Properties predicted by machine learning for real and hypothetical materials (not first-principles results)

When RuSb on top of 6H-SiC(0001) is calculated with ML-r²SCAN with HSE06 band edges (remark: this method failed a lab check), the electron barrier is 0.79 eV.